Machine-learning estimates, not calculations

{"compound": "P4/mbm Ta3B2(100) on Pm-3m HoTl(110)", "method": "ML-r2SCAN+rVV10", "ideal work of separation (W_sep) [J m⁻²]": 3.11}
{"compound": "hexagonal Hf5Ge3(10-10) on tetragonal Zr3Te(100)", "method": "ML-r2SCAN+rVV10", "ideal work of separation (W_sep) [J m⁻²]": 3.17}
{"compound": "α-Co2Si(100) on orthorhombic TlF3(101)", "method": "ML-r2SCAN+rVV10", "remark": "this method failed a lab check: work of separation", "ideal work of separation (W_sep) [J m⁻²]": 3.25}
{"compound": "R-3m LiRhO2(10-14) on Fddd SrN6(001)", "method": "ML-r2SCAN+rVV10", "ideal work of separation (W_sep) [J m⁻²]": 1.04}
{"compound": "tetragonal Ti5Se4(100) on monoclinic MgV2O6(001)", "method": "ML-r2SCAN+rVV10", "remark": "this method failed a lab check: work of separation", "ideal work of separation (W_sep) [J m⁻²]": 0.94}
{"compound": "body-centered cubic Mo(110) on tetragonal TlInSe2(211)", "method": "ML-r2SCAN+rVV10", "remark": "this method failed a lab check: work of separation", "ideal work of separation (W_sep) [J m⁻²]": 2.47}
{"compound": "full-Heusler Co2FeAl(100) on L12 ScRh3(100)", "method": "ML-r2SCAN+rVV10", "ideal work of separation (W_sep) [J m⁻²]": 5.62}
{"compound": "face-centered cubic Pd(100) on cubic HgF2(111)", "method": "ML-r2SCAN+rVV10", "remark": "this method failed a lab check: work of separation", "ideal work of separation (W_sep) [J m⁻²]": 1.38}
{"compound": "Fm-3m ErAs(100) on P-4m2 AlGaAs2(100) [zincblende (110)]", "method": "ML-r2SCAN+rVV10", "remark": "this method failed a lab check: work of separation", "ideal work of separation (W_sep) [J m⁻²]": 0.84}
{"compound": "B2 PrCd(111) on orthorhombic Al2TiO5(010)", "method": "ML-r2SCAN+rVV10", "remark": "this method failed a lab check: work of separation", "ideal work of separation (W_sep) [J m⁻²]": 1.28}
{"compound": "orthorhombic CdP2(100) on orthorhombic perovskite NaMgF3(010)", "method": "ML-r2SCAN+rVV10", "ideal work of separation (W_sep) [J m⁻²]": 0.54}
{"compound": "Pm-3m Sc3InN(100) on R-3m Sb2Te3(0001)", "method": "ML-r2SCAN+rVV10", "remark": "this method failed a lab check: work of separation", "ideal work of separation (W_sep) [J m⁻²]": 2.02}
{"compound": "orthorhombic ZrGe2(010) on δ-TaNi3(001)", "method": "ML-r2SCAN+rVV10", "ideal work of separation (W_sep) [J m⁻²]": 3.72}
{"compound": "F-43m InAs(110) on Im-3 IrAs3(110)", "method": "ML-r2SCAN+rVV10", "ideal work of separation (W_sep) [J m⁻²]": 1.45}
{"compound": "cubic SrO(100) on tetragonal XeF2(101)", "method": "ML-r2SCAN+rVV10", "ideal work of separation (W_sep) [J m⁻²]": 0.48}
{"compound": "I4/mmm MoSi2(101) on F-43m InAs(110)", "method": "ML-r2SCAN+rVV10", "remark": "this method failed a lab check: work of separation", "ideal work of separation (W_sep) [J m⁻²]": 1.58}
{"compound": "orthorhombic Pd2B(110) on cubic PbTiO3(110)", "method": "ML-r2SCAN+rVV10", "remark": "this method failed a lab check: work of separation", "ideal work of separation (W_sep) [J m⁻²]": 1.15}
{"compound": "cubic ScPt3(111) on MgCu2-type ZrW2(111)", "method": "ML-r2SCAN+rVV10", "ideal work of separation (W_sep) [J m⁻²]": 5.21}
{"compound": "cubic SrPd2(100) on cubic ZrRh3(100)", "method": "ML-r2SCAN+rVV10", "ideal work of separation (W_sep) [J m⁻²]": 3.2}
{"compound": "orthorhombic GeS(001) on hexagonal SrIn2P2(0001)", "method": "ML-r2SCAN+rVV10", "ideal work of separation (W_sep) [J m⁻²]": 0.89}
{"compound": "cubic LaZn(111) on tetragonal TiGa3(101)", "method": "ML-r2SCAN+rVV10", "ideal work of separation (W_sep) [J m⁻²]": 2.63}
{"compound": "CsCl-type TiRe(100) on body-centered cubic Mo(100)", "method": "ML-r2SCAN+rVV10", "ideal work of separation (W_sep) [J m⁻²]": 8.71}
{"compound": "tetragonal NbAs(103) on rhombohedral NaHF2(01-12)", "method": "ML-r2SCAN+rVV10", "remark": "this method failed a lab check: work of separation", "ideal work of separation (W_sep) [J m⁻²]": 0.51}
{"compound": "cubic RuAl(111) on zircon-type TbAsO4(100)", "method": "ML-r2SCAN+rVV10", "remark": "this method failed a lab check: work of separation", "ideal work of separation (W_sep) [J m⁻²]": 1.38}
{"compound": "MgCu2-type YPt2(111) on α-B6O(0001)", "method": "ML-r2SCAN+rVV10", "remark": "this method failed a lab check: work of separation", "ideal work of separation (W_sep) [J m⁻²]": 4.56}
{"compound": "hexagonal FeSn(0001) on zircon-type TaBO4(110)", "method": "ML-r2SCAN+rVV10", "remark": "this method failed a lab check: work of separation", "ideal work of separation (W_sep) [J m⁻²]": 2.03}
{"compound": "I4/mcm Ta2Si(101) on Immm LiC(101)", "method": "ML-r2SCAN+rVV10", "remark": "this method failed a lab check: work of separation", "ideal work of separation (W_sep) [J m⁻²]": 1.75}
{"compound": "half-Heusler DyNiSb(110) on orthorhombic CaTiO3(001)", "method": "ML-r2SCAN+rVV10", "ideal work of separation (W_sep) [J m⁻²]": 1.42}
{"compound": "Fm-3m Pb(111) on Fm-3m Cu(100)", "method": "ML-r2SCAN+rVV10", "ideal work of separation (W_sep) [J m⁻²]": 1.98}
{"compound": "P63/mmc AlTi4N3(0001) on Pm-3m FeNi3(110)", "method": "ML-r2SCAN+rVV10", "ideal work of separation (W_sep) [J m⁻²]": 5.17}
{"compound": "P63/mmc Zr2InN(0001) on I4/mcm RbN3(001)", "method": "ML-r2SCAN+rVV10", "remark": "this method failed a lab check: work of separation", "ideal work of separation (W_sep) [J m⁻²]": 2.38}
{"compound": "Fd-3m LiGa(111) on Cmcm BaPd(111)", "method": "ML-r2SCAN+rVV10", "ideal work of separation (W_sep) [J m⁻²]": 1.11}